Approximate values from a learned model for real and hypothetical materials:

When Mg3Zr on amorphous Al2O3 is calculated with ML-DFT-r2SCAN (remark: a learned potential made the glass; this method failed a lab check), the effective gate work function φm,eff is 3.4 eV.

We ran ML-DFT-r2SCAN on a-Al2O3 covered by Re3Tc (remark: a learned potential made the glass; this method failed a lab check) and found that its effective gate work function φm,eff is 4.2 eV.

When crystalline RuTi on amorphous Al2O3 is calculated with ML-DFT-r2SCAN (remark: a learned potential made the glass; this method failed a lab check), the effective gate work function φm,eff is 4.1 eV.

When a-ZrO2 covered by Sc3Ni is calculated with ML-DFT-r2SCAN (remark: a learned potential made the glass; this method failed a lab check), the effective gate work function φm,eff is 3.6 eV.

When a-HfO2 covered by palladium is calculated with ML-DFT-r2SCAN (remark: a learned potential made the glass; this method failed a lab check), the effective gate work function φm,eff is 5.0 eV.

We ran ML-DFT-r2SCAN on a-ZrO2 covered by crystalline HfZrN2 (remark: a learned potential made the glass; this method failed a lab check) and found that its effective gate work function φm,eff is 3.6 eV.

We ran ML-DFT-r2SCAN on a-HfO2 covered by crystalline TaWN2 (remark: a learned potential made the glass; this method failed a lab check) and found that its effective gate work function φm,eff is 4.6 eV.

We ran ML-DFT-r2SCAN on crystalline TaWN2 on amorphous HfO2 with 4.5 O/nm² between them (remark: a learned potential made the glass; this method failed a lab check) and found that its effective gate work function φm,eff is 4.7 eV.

We ran ML-DFT-r2SCAN on a-Al2O3 covered by BaTi (remark: a learned potential made the glass; this method failed a lab check) and found that its effective gate work function φm,eff is 3.2 eV.

When a-ZrO2 covered by NbIr is calculated with ML-DFT-r2SCAN (remark: a learned potential made the glass; this method failed a lab check), the effective gate work function φm,eff is 4.1 eV.

When crystalline SiPt on amorphous Al2O3 is calculated with ML-DFT-r2SCAN (remark: a learned potential made the glass; this method failed a lab check), the effective gate work function φm,eff is 4.5 eV.

When Zn3Hf on amorphous HfSiO4 is calculated with ML-DFT-r2SCAN (remark: a learned potential made the glass; this method failed a lab check), the effective gate work function φm,eff is 4.0 eV.

We ran ML-DFT-r2SCAN on a-ZrO2 covered by crystalline HfWC2 (remark: a learned potential made the glass; this method failed a lab check) and found that its effective gate work function φm,eff is 3.9 eV.

When Co3Pt on amorphous HfO2 is calculated with ML-DFT-r2SCAN (remark: a learned potential made the glass; this method failed a lab check), the effective gate work function φm,eff is 4.5 eV.

We ran ML-DFT-r2SCAN on a-Al2O3 covered by crystalline Hf3AlN4 (remark: a learned potential made the glass; this method failed a lab check) and found that its effective gate work function φm,eff is 4.5 eV.

When a-Al2O3 covered by largely disordered CdTc, interfacial oxygen 2 nm⁻² is calculated with ML-DFT-r2SCAN (remark: a learned potential made the glass; this method failed a lab check), the effective gate work function φm,eff is 4.5 eV.